Estimates for ideal, clean interfaces

I-42d CuBSe2(101) on Pmmn CrSBr(001) / ML-r2SCAN+rVV10 / work of separation (WoS) 0.32 J/m²
Na(110) on HfO2(001) (tetragonal zirconia structure) / ML-r2SCAN+rVV10 (remark: this method failed a lab check: a work of adhesion's change between two substrates) / interfacial cleavage energy 0.76 J/m²
Pm-3m LaSn3(110) on Pnnm Ti2Se(100) / ML-r2SCAN+rVV10 / work of separation (WoS) 2.45 J/m²
Ni(001) on Pd2Si(10−11) (Fe2P type) / ML-r2SCAN+rVV10 (remark: this method has passed no lab check, and failed one on pairs that react) / interfacial cleavage energy 3.45 J/m²
cubic HoTe(100)/tetragonal FeNi(101) / ML-r2SCAN+rVV10 / work of separation (WoS) 2.1 J/m²
rhombohedral Pt3Te4(0001)/cubic GaAs(111)B / ML-r2SCAN+rVV10 (remark: this method failed a lab check: work of separation) / work of separation (WoS) 0.51 J/m²
cubic PrPt2(100)/hexagonal WS2(0001) / ML-r2SCAN+rVV10 (remark: this method failed a lab check: work of separation) / work of separation (WoS) 0.97 J/m²
P63/mmc AuSn(10-10) on I4/mmm La2O2Te(101) / ML-r2SCAN+rVV10 (remark: this method failed a lab check: work of separation) / work of separation (WoS) 0.78 J/m²
cubic YRh2(110)/monoclinic InTaO4(010) / ML-r2SCAN+rVV10 (remark: this method failed a lab check: work of separation) / work of separation (WoS) 2.24 J/m²
Al3Sc(111) on TiC(110) (rock salt type) / ML-r2SCAN+rVV10 (remark: this method has passed no lab check, and failed one on pairs that react) / interfacial cleavage energy 4.02 J/m²
Fm-3m Li2Te(111) on Fm-3m NaCl(110) / ML-r2SCAN+rVV10 / work of separation (WoS) 0.4 J/m²
tetragonal CuAl2(211)/cubic Nb(110) / ML-r2SCAN+rVV10 / work of separation (WoS) 3.73 J/m²
hexagonal NbB2(10-11)/cubic Nb3Sn(110) / ML-r2SCAN+rVV10 / work of separation (WoS) 4.4 J/m²
tetragonal NbIr(100)/tetragonal SnF4(001) / ML-r2SCAN+rVV10 (remark: this method failed a lab check: work of separation) / work of separation (WoS) 2.96 J/m²
tetragonal WSi2(101)/hexagonal MnTe(10-10) / ML-r2SCAN+rVV10 (remark: this method failed a lab check: work of separation) / work of separation (WoS) 1.2 J/m²
cubic Rh2P(111)/hexagonal WC(10-11) / ML-r2SCAN+rVV10 / work of separation (WoS) 3.61 J/m²